Estimates for ideal, clean interfaces

[ML-r²SCAN+rVV10] Mo3Ga(111) covered by Ag(100): ideal work of separation = 2.7 J/m^2
[ML-r²SCAN+rVV10] Ba2ZnN2(001) covered by BiSe2(100): ideal work of separation = 1.1 J/m^2
[ML-r²SCAN+rVV10] I4/mcm Fe2B(211) on Pm-3m TlBr(110) (remark: this method failed a lab check: work of separation): ideal work of separation = 0.8 J/m^2
[ML-r²SCAN+rVV10] Pnma PtSi(011) on Cmcm ScGe(111): ideal work of separation = 2 J/m^2
[ML-r²SCAN+rVV10] AlAs(100) covered by LaAsTe(001): ideal work of separation = 1.2 J/m^2
[ML-r²SCAN+rVV10] Mg(0001) on NbB(111) (CrB structure) (remark: this method has passed no lab check, and failed one on pairs that react): ideal work of separation = 2.5 J/m^2
[ML-r²SCAN+rVV10] V(110) in contact with O-terminated PdCoO2(0001) (delafossite structure) (remark: this method has passed no lab check, and failed one on pairs that react): ideal work of separation = 6.4 J/m^2
[ML-r²SCAN+rVV10] LiO(0001) covered by Te2O5(001): ideal work of separation = 0.8 J/m^2
[ML-r²SCAN+rVV10] C2/m Ca3V2O8(201) on P4/nbm BaAl2Te4(100): ideal work of separation = 0.5 J/m^2
[ML-r²SCAN+rVV10] BaF2(111) covered by Zr2InN(0001) (remark: this method failed a lab check: work of separation): ideal work of separation = 0.6 J/m^2
[ML-r²SCAN+rVV10] Nb3Au(111) covered by RuAl(111): ideal work of separation = 6.4 J/m^2
[ML-r²SCAN+rVV10] P63/mmc Dy(10-10) on Pnma BaSi2O5(100) (remark: this method failed a lab check: work of separation): ideal work of separation = 0.9 J/m^2
[ML-r²SCAN+rVV10] HfMo2(100) covered by YGe(001): ideal work of separation = 3.2 J/m^2
[ML-r²SCAN+rVV10] Ni3Si(111) covered by ScAl3(100): ideal work of separation = 3.7 J/m^2
[ML-r²SCAN+rVV10] P63/mmc Co(0001) on P6/mmm VB2(10-12): ideal work of separation = 4.3 J/m^2
[ML-r²SCAN+rVV10] Fm-3m TiN(100) on P42/mnm CoGa3(001): ideal work of separation = 2 J/m^2
[ML-r²SCAN+rVV10] LaCu2(10-11) covered by TiAl(101): ideal work of separation = 2.5 J/m^2
[ML-r²SCAN+rVV10] Pnma Ni2Si(001) on Fm-3m Au(110): ideal work of separation = 2.9 J/m^2
[ML-r²SCAN+rVV10] Zn(0001) in contact with Ta3N5(011) (pseudobrookite structure) (remark: this method failed its lab check): ideal work of separation = 1 J/m^2
[ML-r²SCAN+rVV10] IrO2(100) covered by PtCoO2(01-12): ideal work of separation = 2.1 J/m^2
[ML-r²SCAN+rVV10] Nb3Au(100) covered by LuMg(100): ideal work of separation = 3.5 J/m^2
[ML-r²SCAN+rVV10] InGaO3(11-20) covered by rhombohedral CuAlO2(01-12): ideal work of separation = 1.2 J/m^2
[ML-r²SCAN+rVV10] YB12(110) covered by PrPt2(110): ideal work of separation = 4 J/m^2
[ML-r²SCAN+rVV10] P63/mmc Tm(10-10) on Fd-3m YRh2(100): ideal work of separation = 3.7 J/m^2